Values estimated by a neural network for materials that may not exist

ML-r2SCAN with HSE06 band edges predicts that a Ti<sub>3</sub>Cu<sub>4</sub>/GaN(0001) Schottky junction (remark: this method failed a lab check) has an electron injection barrier of 0.7 eV.